A fitted model's guesses for real and hypothetical materials:

Calculations on Co₂HfZrO₆ (space group No. 146) with ML-HSE (remark: without LO-TO splitting) yield a highest Γ-point phonon frequency of 731 cm⁻¹.